Machine-learning estimates for real and hypothetical materials:

1. MgC6 (Pm-3m), Va_C^× center, μ_C at the C-rich limit: ML-r2SCAN formation energy 0.95 eV
2. CdAu2La2 (P4/mbm): ML-r2SCAN bulk modulus 69 GPa